Rough figures, taken from calculations and perturbed at random

approximate HSE06 hybrid DFT predicts that a C-for-O substitution complexed with a W-for-Hf substitution (C_O–W_Hf) in monoclinic HfO2 (remark: C_O–W_Hf can rearrange into a lower defect) has a pair binding energy (positive means attraction) for (C_O-W_Hf)× formed from C_O′ + W_Hf• of 3.26 eV.